Properties predicted by machine learning for real and hypothetical materials (not simulated directly):

Calculations on CaIn2Te4 (I-4) with ML-DD-r2SCANH with spin-orbit coupling yield an estimated bandgap energy of 2.48 eV.
Calculations on FrAuBr2Cl (101) (I4/mmm) (from the bulk band edges) with ML-hybrid DFT (HSE06) yield an E_vac − E_VBM of 6.12 eV.